All values below are estimates from a machine-learned model of what the named method would give, not calculations or measurements. Some random noise has been added.

System: Ru at a site normally held by Si next to the Ba_Si substitutional defect in SiGe (F-43m); functional: estimated HSE06; pair binding strength (energy by which the neutral pair lies below its separate neutral constituents): about 1.0 eV.
In estimated HSE06, the defect-pair binding energy associated with interstitial Cu next to interstitial F in germanium (remark: all defects neutral) is 0.93 eV.
In estimated HSE06, the attachment energy (one extra neutral interstitial joining a neutral cluster, positive if bound) associated with one Au atom in an interstitial position trapped by the dopant-decorated vacancy SbV in Si (Fd-3m) is 5.2 eV.
The table lists the estimated HSE06 defect-pair binding energy (all species neutral, positive for attraction) for SiGe containing the Ta_i defect and the Li_Si substitutional defect as nearest neighbours as 2.68 eV.
Note that the estimated HSE06 pair binding energy (energy of the isolated neutral defects minus that of the neutral pair) for a single Co atom replacing Ge adjacent to the Hf_Ge substitutional defect in Ge is 1.74 eV.
As for C occupying one Ge site and an extra vanadium atom between lattice sites in adjacent positions in the germanium lattice, the neutral-pair binding energy (positive when the pair is more stable than its separate neutral parts) with estimated HSE06 comes out at about 1.2 eV.
